Estimated by a model fitted to DFT

| Compound | Case | Method | Remark | +2/+1 charge-state transition energy above the VBM [eV] |
|---|---|---|---|---|
| crystalline InGaZnO4, with Ga and Zn ordered in rows | interstitial F next to the P_In substitutional defect | ML-estimated HSE06 | shallow levels aren't counted | 0.28 |